Machine-learning estimates, not calculations

With ML-estimated r2SCAN+rVV10, we obtain for cubic Ca3SnO(110) on top of tetragonal CuInS2(101) a work of separation of 1.74 J/m². Calculations on Cmcm SrSn(001) on Cmcm Zr3AlN(001) with ML-estimated r2SCAN+rVV10 yield a work of separation of 1.95 J/m². Calculations on hexagonal Nb2AlC(0001) on top of tetragonal Mn2Au(110) with ML-estimated r2SCAN+rVV10 yield a work of separation of 3.75 J/m². With ML-estimated r2SCAN+rVV10, we obtain for P63/mmc MoSe2(0001) on P-3m1 Ba3MgNb2O9(01-11) a work of separation of 0.5 J/m². Calculations on Fm-3m Li3Sb(100) on Cmcm CaSO4(010) with ML-estimated r2SCAN+rVV10 yield a work of separation of 0.61 J/m². With ML-estimated r2SCAN+rVV10, we obtain for orthorhombic perovskite YScO3(100) on top of chalcopyrite MgGeP2(110) a work of separation of 1.49 J/m². With ML-estimated r2SCAN+rVV10, we obtain for hexagonal Be(10-11) on top of bcc Cs(110) a work of separation of 0.97 J/m². Calculations on P6/mmm ThNi2(10-10) on Cmcm NiB(111) with ML-estimated r2SCAN+rVV10 yield a work of separation of 3.69 J/m².